Output of a DFT surrogate (not calculations):

Calculations on BaZn2Ga6 [Immm, #71] with ML-r2SCAN meta-GGA yield a Fermi-level density of states of 0.264 per eV per atom.